- Ge0.96875Si0.03125–GaAs heterointerface (substrate: InP(001)): ML-HSE06 with spin–orbit coupling (remark: this method failed a lab check) valence band offset ΔEv (positive if lower in the second layer) 0.49 eV